compound & symmetry & case & theory & result \\
\hline
Hf2ScNi4Si4 & Immm & - & ML-r²SCAN & compression modulus 176 GPa \\
Sc2Cu3Zn (10-10) surface & P6_3/mmc & - & ML-RPBE & RPBE adsorption energy of S -3.11 eV \\
antimony & R-3m & single silicon impurity atom & ML-r²SCAN+rVV10 & solution enthalpy referenced to the pure solute element 0.69 eV \\
Zr5Co3 & I4/mcm & - & ML-r²SCAN, quasi-harmonic to first order & r2SCAN-calculated average linear thermal expansivity at T = 300 K 9.1 ppm/K \\